Estimates, from a fitted model

Columns: ML-estimated fundamental band gap [electron volts]; ML-estimated energy of formation [eV/atom]; ML-estimated Debye temperature Θ_D [K]; ML-estimated bulk modulus [GPa]
Cd0.67Zn0.33Se (cadmium zinc selenide) (F-43m, #216) 1.93, -0.75, 207, 56
Cs2AgBiBr5.7I0.3 2.19, -1.2, 135, 23.0
KB3P2Se10 2.52, -0.36, 181, 17.9
Mg0.01Te0.01Al0.99P0.99 2.46, -0.79, 514, 88
RbLaTiO4 (rubidium lanthanum titanium oxide) 4.15, -3.3, 396, 88
MgSi0.8Ge0.2N2 5.14, -1.3, 824, 177
KGa0.9Al0.1Ge2S6 3.22, -0.8, 255, 27.4
SiPtO4 2.37, -1.8, 455, 128
Cu2Sb2S7 (Fd-3m, #227) 1.12, -0.25, 259, 43.8
Co0.0051Fe0.1649ZrSe2 (cobalt iron zirconium selenide) 0.44, -1.4, 235, 50.1
SmY3(FeO3)4 2.01, -2.9, 526, 180
CoCuSe2 (cobalt copper selenide) 0.29, -0.33, 251, 78
Hf2N2O (P-3m1, #164) 3.17, -2.5, 431, 222
Cs2ZnGe3Sb0.4S7.6 2.85, -0.8, 201, 21.6
Sn7MoS16 (tin molybdenum sulfide) 1.72, -0.52, 235, 31.8
LaAs2BiO8 3.86, -2.0, 355, 116